crystal  space group  method  surface energy [J/m²]
As1 P3 Rh7(211) surface  #221  ML-PBEsol  1.53
S4 Sb1 Sc6(130) surface  #63  ML-r²SCAN  0.72
In7 K1 S14 Tl6(11-20) surface  #148  ML-r2SCAN+rVV10  0.47
Al1 Ge1 Mo1(010) surface  #22  ML-r²SCAN  1.94